# Predictions of a model fitted to DFT for real and hypothetical materials

crystal; space group; case; theory; remark; result
Al₂O₆ScV; R3; -; ML-r2SCAN+U; -; conduction-band effective mass 15.0 m₀
Ca₅Mg₃P₁₀Si₃; C2/c; Si_Mg; ML-r2SCAN with HSE06 band edges; further charges may be stable; (0/1+) thermodynamic transition level above the valence band edge 1.14 eV
BaO₂Zn; P4/mmm; interchange of one Ba atom and one Zn atom, charge: 0; ML-r²SCAN; -; antisite pair formation energy (nearby sites) 3.32 eV
NpO₆Ra₂Sc; Fm3̄m; -; ML-r²SCAN; -; incompressibility 135 GPa
Be₄GeN₄; P1; -; ML-GW (G0W0 from r2SCAN); -; estimated band-gap energy 5.61 eV
AlPdRhY₂; Imm2; -; ML-r²SCAN; -; incompressibility 104 GPa
Er₂O₄SSi; Cmce; -; ML-r2SCANh; -; ε(0) 14.0
GeMgTe₂; R3̄m; Bi_Te, at the chemical potential limit most favorable to the defect; ML-r2SCAN+rVV10 with HSE06 band edges; further charges may be stable; energy of defect formation with the Fermi level at the gap centre 0.72 eV